Estimates for ideal, clean interfaces

compound	theory	remark	work of separation W_sep [J/m²]
Zr3Si (110) (P4_2/n) on YIr2 (110) (Fd-3m)	surrogate r2SCAN+rVV10	-	4.88
HfB12 (110) (Fm-3m) on Te2O5 (001) (P2_1)	surrogate r2SCAN+rVV10	this method failed a lab check: work of separation	2.37
Fm-3m VH2(110) on P4/mmm NbIr(110)	surrogate r2SCAN+rVV10	-	4.31
NbAs2 (20-1) (C2/m) on NbN (100) (Fm-3m)	surrogate r2SCAN+rVV10	-	1.7